Estimated by a model fitted to DFT

rhombohedral LiRhO₂(10-14)/monoclinic SrGa₄O₇(100); estimated r²SCAN+rVV10; work of interfacial separation: 2.09 J/m^2
Zn(0001)/B-terminated Ta₂B(001) interface; estimated r²SCAN+rVV10 (remark: this method has passed no lab check, and failed one on pairs that react); work of separation (WoS): 2.32 J/m^2
cubic CaTe(100)/rhombohedral NaRhO₂(10-14); estimated r²SCAN+rVV10; work of interfacial separation: 0.78 J/m^2
P42/mnm Ti2N(110) on Fd-3m PrPt2(110); estimated r²SCAN+rVV10; work of interfacial separation: 3.97 J/m^2
C2/m Pt3Si(10-1) on Fm-3m Ba2MgWO6(110); estimated r²SCAN+rVV10 (remark: this method failed a lab check: work of separation); work of interfacial separation: 1.39 J/m^2
Fm-3m Ir(100) on I4/mcm Pt3Ge(101); estimated r²SCAN+rVV10; work of interfacial separation: 4.36 J/m^2
Li(110)/LiF(001) interface; estimated r²SCAN+rVV10 (remark: this method failed a lab check: a work of adhesion's change between two substrates); work of separation (WoS): 0.37 J/m^2
orthorhombic ThS₂(001)/orthorhombic Si₂N₂O(110); estimated r²SCAN+rVV10; work of interfacial separation: 1.36 J/m^2
MoSi2-type TaNi₂(001)/kagome CoSn(10-10); estimated r²SCAN+rVV10; work of interfacial separation: 3.58 J/m^2
TiSi₂(001) [Fddd]/CsCl-type SmRh(111); estimated r²SCAN+rVV10; work of interfacial separation: 3.68 J/m^2
cubic Cu₃Au(100)/L10 NbIr(100); estimated r²SCAN+rVV10; work of interfacial separation: 3.82 J/m^2
Pm-3m YPt3(100) on P6/mmm ScB2(11-20); estimated r²SCAN+rVV10; work of interfacial separation: 4.8 J/m^2